Learned estimates of DFT results for known or invented materials (not first-principles results):

Crystal; Theory; Remark; Barrier height Φ_Bn [eV]
TaNi3(010) (Pmmn) contact to BaSb2O6(11-20) (P-31m); ML-r²SCAN+rVV10 with HSE06 band edges; this method failed a lab check; 0.7
Mo2N(001) (I41/amd) contact to FeAs2(001) (Pnnm), fit 3; ML-r²SCAN+rVV10 with HSE06 band edges; this method failed a lab check; 0.8
R-3m B13C2(01-12) on I-42d CdSiAs2(110); ML-r²SCAN+rVV10 with HSE06 band edges; this method failed a lab check; 0.8
V2B3(010) (Cmcm) contact to TeO2(101) (P41212); ML-r²SCAN+rVV10 with HSE06 band edges; this method failed a lab check; 1.6
Cu(111) (Fm-3m) contact to Bi2GeO5(110) (Cmc21); ML-r²SCAN+rVV10 with HSE06 band edges; this method failed a lab check; 1.0
TiSi(001) (Pnma) contact to LiOH(001) (P4/nmm); ML-r²SCAN+rVV10 with HSE06 band edges; this method failed a lab check; 1.1
Ti6O(0001) (P-31c) contact to RbHoSe2(0001) (R-3m); ML-r²SCAN+rVV10 with HSE06 band edges; "this method failed a lab check; 4f levels left out"; 2.6
NbGe2(10-10) (P6222) contact to BP(110) (F-43m), fit 2; ML-r²SCAN+rVV10 with HSE06 band edges; this method failed a lab check; 1.3